ML-DD-RSH-CAM gives zirconium at the yttrium position in CuYSe2 (C2/m, monoclinic) (remark: further charges may be stable) a transition level above valence band (+1/0) of 1.49 eV. ML-HSE06 gives a nitrogen self-interstitial in zirconium(IV) nitride (Zr3N4) (P21212, orthorhombic) (remark: further charges may be stable) a transition level above valence band (+1/0) of 0.82 eV. ML-r2SCAN with HSE06 band edges predicts that an oxygen vacancy in UYO4 (R-3m, rhombohedral) (remark: further charges may be stable) has a transition level above valence band (+1/0) of 2.40 eV. ML-HSE06 predicts that an oxygen self-interstitial in MoHfS3O (R-3, rhombohedral) (remark: further charges may be stable) has a transition level above valence band (+1/0) of 0.22 eV.